According to ML-HSE06 + spin-orbit coupling, AlGaN (93.75% Al)/In₀.₁₂₅Al₀.₆₂₅Ga₀.₂₅N, pseudomorphic on GaN(0001) (remark: this method failed a lab check) has a valence-band edge of Al₀.₉₃₇₅Ga₀.₀₆₂₅N above that of In₀.₁₂₅Al₀.₆₂₅Ga₀.₂₅N of -0.23 eV.